Machine-learning estimates, not calculations

surrogate HSE06 predicts that selenium at an oxygen site paired with a Si_Hf substitution in monoclinic HfO2 has a binding energy (positive if they attract) (Se_O(+2) + Si_Hf(0) → Se_O–Si_Hf(+2)) of 2.13 eV.
surrogate HSE06 gives a substitutional P impurity at the Si site paired with a substitutional vanadium impurity at the C site in 4H-carborundum an E$_b$ for (P$_\text{Si}$-vanadium$_\text{C}$)$^{2+}$ from P$_\text{Si}^{1+}$ + vanadium$_\text{C}^{1+}$ (isolated defects minus complex) of 0.13 eV.
ML-predicted HSE06 gives one Fe atom in place of a host Al atom in the first coordination shell of one N atom in place of a host O atom in α-Al2O3 a fixed-charge binding energy for Fe_Al(+1) + N_O(+3) → Fe_Al–N_O(+4) of -0.02 eV.
estimated HSE06 gives substitutional Cu on the Si sublattice next to Ga on the Si site in diamond cubic Si in Fd-3m a binding energy (positive if they attract) (Cu_Si(-1) + Ga_Si(-1) → Cu_Si–Ga_Si(-2)) of 0.22 eV.
surrogate HSE06 predicts that the As_N substitutional defect adjacent to the Hf-on-Al substitution in wurtzite AlN (remark: shallow levels aren't counted) has a +2/+1 thermodynamic level (from VBM) of 0.74 eV.
estimated HSE06 gives the La_Ga-Fe_i pair in hexagonal GaN a binding energy of the neutral pair of 0.27 eV.
ML-estimated hybrid DFT (HSE06) gives an Al-on-Zr substitution neighboring an interstitial vanadium atom in monoclinic ZrO$_2$ in P2$_1$/c, monoclinic a pair binding energy (Al$_{\mathrm{Zr}}$[0] + vanadium$_{\mathrm{i}}$[3+] -> (Al$_{\mathrm{Zr}}$-vanadium$_{\mathrm{i}}$)[3+], energy cost of separating the pair) of 1.09 eV.
ML-predicted HSE06 predicts that F substituting for O paired with an extra, interstitial Cu atom in α-quartz SiO2 (remark: shallow levels aren't counted) has a +3/+2 thermodynamic level below the CBM of 7.17 eV.